Within ML-r²SCAN+rVV10, R3̄m NiCl₂(0001) covered by Fd3̄m Si(100) (remark: this method failed a lab check) is found to have a work of separation per unit area of 0.30 J/m2.
SnS₂ monolayer supported on Ru(0001) was studied in ML-r²SCAN+rVV10, where its unrelaxed work of separation W_sep equals 6.29 J/m2.
Within ML-PBEsol, Fe₈Rh (I4/mmm, #139) is found to have an electron-phonon resistivity at 300 K of 8.9 μΩ-cm.
Within ML-r²SCAN+rVV10 with HSE06 band edges, Pm3̄m CsBr(110) covered by Pmn2₁ Cu₃AsS₄(010) is found to have a VBO (film − the substrate) of 1.29 eV.